Surrogate-model predictions for materials that may not exist (not simulated directly).

Q: What does ML-HSE06 give for a C_O center in MgTe2O5 (space group Pbcn) (remark: further charges may be stable)?
A: The transition level above valence band (0/-1) is 1.80 eV.

Q: What does ML-HSE06 give for N on Te's site in YCuTeS (space group P21/c) (remark: further charges may be stable)?
A: The transition level above valence band (0/-1) is 0.00 eV.

Task: estimate the ML-r2SCAN with HSE06 band edges result for interstitial H in YBi3Ti3O12 (space group Pc) (remark: further charges may be stable).
Answer: transition level above valence band (0/-1) 3.70 eV

Q: What does ML-DD-RSH-CAM give for Fe on Sb's site in Hf2Pd2AlSb (space group I-42d) (remark: further charges may be stable)?
A: The transition level above valence band (0/-1) is 0.11 eV.

Q: What does ML-r2SCAN with HSE06 band edges give for a N_O center in calcium scandium titanium oxide CaSc2TiO6 (space group R3) (remark: further charges may be stable)?
A: The transition level above valence band (0/-1) is 1.99 eV.

Q: What does ML-DD-RSH-CAM give for Li on Ca's site in CaF2 (space group Fm-3m) (remark: further charges may be stable)?
A: The transition level above valence band (0/-1) is 3.52 eV.

Q: What does ML-r2SCAN with HSE06 band edges give for a Cr_Ca center in calcium magnesium oxide CaMg4O5 (space group I-4m2) (remark: further charges may be stable)?
A: The transition level above valence band (0/-1) is 5.03 eV.

Task: estimate the ML-HSE06 result for a V_As center in indium aluminum arsenide InAl2As3 (space group Imm2) (remark: further charges may be stable).
Answer: transition level above valence band (0/-1) 1.14 eV

Q: What does ML-r2SCAN+rVV10 with HSE06 band edges give for Te vacancy in MgZnTeSe (space group P3m1) (remark: further charges may be stable)?
A: The transition level above valence band (0/-1) is 1.99 eV.

Task: estimate the ML-DD-RSH-CAM result for a N_O center in iron oxide Fe2O3 (space group Fdd2) (remark: further charges may be stable).
Answer: transition level above valence band (0/-1) 2.21 eV

Q: What does ML-HSE06 give for a Li_Hg center in HgGa4Sb4Te (space group R3m) (remark: further charges may be stable)?
A: The transition level above valence band (0/-1) is 0.01 eV.

Task: estimate the ML-r2SCAN with HSE06 band edges result for Al on Sn's site in Mg2SnGeP4 (space group I-4) (remark: further charges may be stable).
Answer: transition level above valence band (0/-1) 0.13 eV